Within ML-r2SCAN+rVV10 shifted to the HSE06 gap, Tl2NaPaS4 (space group P2/m, monoclinic) is found to have a predicted absorption onset relative to the band gap of 0.875 eV.
Within ML-r2SCAN shifted to the HSE06 gap, CaAl2GeO6 (space group P-1) is found to have a predicted absorption onset relative to the band gap of 0.192 eV.
S16H13AsO3 (space group P-1, triclinic) was studied in ML-r2SCAN+rVV10 shifted to the HSE06 gap, where its predicted absorption onset relative to the band gap equals 0.090 eV.
Within ML-r2SCAN+rVV10 shifted to the HSE06 gap, La2Pd2S5 (space group P42/m, tetragonal) is found to have a predicted absorption onset relative to the band gap of 0.282 eV.
Within ML-r2SCAN shifted to the HSE06 gap, K4Mg2SnSi (space group Amm2, orthorhombic) is found to have a predicted absorption onset relative to the band gap of 0.438 eV.
Within ML-r2SCAN shifted to the HSE06 gap, zinc metaborate (ZnB2O4) (space group C2/c, monoclinic) is found to have a predicted absorption onset relative to the band gap of 0.514 eV.
Within ML-r2SCAN shifted to the HSE06 gap, CdP4 (space group P41212) is found to have a predicted absorption onset relative to the band gap of 0.186 eV.
Within ML-r2SCAN+rVV10 shifted to the HSE06 gap, BaBr4 (space group P-1, triclinic) is found to have a predicted absorption onset relative to the band gap of 0.084 eV.
Within ML-r2SCAN+rVV10 shifted to the HSE06 gap, Ge3SiTe4 (space group Pmn21, orthorhombic) is found to have a predicted absorption onset relative to the band gap of 0.123 eV.
Within ML-r2SCAN+rVV10 shifted to the HSE06 gap, RhBr4 (space group C2/m, monoclinic) is found to have a predicted absorption onset relative to the band gap of 0.172 eV.
Within ML-r2SCAN+rVV10 shifted to the HSE06 gap, Sm2OTe2 (space group Ibam) (remark: 4f levels left out) is found to have a predicted absorption onset relative to the band gap of 1.061 eV.
BaMg3GeN4 (space group P-1, triclinic) was studied in ML-r2SCAN shifted to the HSE06 gap, where its predicted absorption onset relative to the band gap equals 0.210 eV.